Formula, Method, Remark, n-SBH [eV]
MnAl(001) (P4/mmm) on a SrSi6N8(100) (Imm2) substrate, ML-r2SCAN+rVV10 with HSE06 band edges, this method failed a lab check, 1.6